Calculated results with some random noise added

approximate DFT-HSE06 run on HfZrO4 (space group Pc), Y on Zr's site next to a vacancy of O, an ordered alloy finished: transition level above valence band (-1/-3) = 4.83 eV
approximate DFT-HSE06 run on monoclinic hafnia, O-site F paired with a Hf vacancy (remark: the host may rearrange around F_O–v_Hf(+1); the host may rearrange around F_O–v_Hf(0)) finished: transition level above valence band (+1/0) = 0.88 eV
approximate DFT-HSE06 run on tetragonal stannous oxide, Sn-site Ga paired with Sn-site K finished: binding energy (positive if they attract) (between neutral defects) = 0.76 eV
approximate DFT-HSE06 run on aluminum nitride (AlN), Al-site Hf paired with a N interstitial finished: binding energy (positive if they attract) (Hf_Al(+1) + N_i(-1) → Hf_Al–N_i(0)) = 2.12 eV
approximate DFT-HSE06 run on gallium(III) nitride (GaN), Ga-site Ca paired with a Ga interstitial finished: binding energy (positive if they attract) (Ca_Ga(-1) + Ga_i(+3) → Ca_Ga–Ga_i(+2)) = 3.16 eV
approximate DFT-HSE06 run on theta-aluminum oxide, O-site N paired with a H interstitial finished: binding energy (positive if they attract) (between neutral defects) = 4.92 eV
approximate DFT-HSE06 run on m-zirconium dioxide, Zr-site Ga paired with Zr-site Hf (remark: the host may rearrange around Ga_Zr–Hf_Zr(+1); the host may rearrange around Ga_Zr(+1)) finished: binding energy (positive if they attract) (Ga_Zr(+1) + Hf_Zr(0) → Ga_Zr–Hf_Zr(+1)) = 0.21 eV
approximate DFT-HSE06 run on gallium(III) arsenide (GaAs), As-site Te paired with an As vacancy (remark: the host may rearrange around Te_As–v_As(0); Te_As–v_As can rearrange into a lower defect; v_As can rearrange into a lower defect) finished: binding energy (positive if they attract) (Fermi level at the conduction band's bottom) = 0.43 eV